# Neural-network predictions for real and hypothetical materials (not simulated directly)

When TbTa3O9 (P2_1/m, no. 11) is calculated with ML-HSE, the reflectance below the gap is 0.129.
When Cu2Ni2Pt5Au9 (Pmmm, no. 47) is calculated with ML-r²SCAN, the resistivity times mean free path along worst axis is 14.9 ×10⁻¹⁶ Ω m².